Formula	Functional	Remark	W_sep [J m-2]
rock salt-type BaO(001)–Na(110) interface	ML-r²SCAN+rVV10	this method failed a lab check	0.34